Estimated by a model fitted to DFT

With ML-estimated HSE06, we obtain for an interstitial Ga atom and an extra Cr atom between lattice sites side by side in monoclinic Ga2O3 a charge-neutral pair binding energy of 0.84 eV.
Calculations on substitutional C on the O site paired with the Co_i defect at nearest-neighbour distance in monoclinic HfO2 with surrogate HSE06 yield a fixed-charge binding energy (q = +8) of -2.21 eV.